At the ML-HSE06 level, the (101) BeSnAs₂ surface in No. 122 (from the bulk band edges) shows an IP of 4.88 eV.
At the ML-HSE06 level, the (11-20) AcFeO₃ surface in No. 167 (from the bulk band edges) shows an IP of 6.57 eV.
At the ML-HSE06 level, the (112) Cd₂HgGeSe₃S surface in No. 14 (from the bulk band edges) shows an IP of 5.96 eV.
According to ML-r²SCAN, the (01-12) BaGdScPtO₆ surface in No. 148 (from the bulk band edges) has an IP of 4.45 eV.